Task: estimate the ML-r²SCAN result for Al(SeO4)F in C2/c.
Answer: Poisson ratio 0.234

Task: estimate the ML-r²SCAN result for Nb3CSe3 in P6_3/m.
Answer: permittivity at 633 nm (ε2) 16.1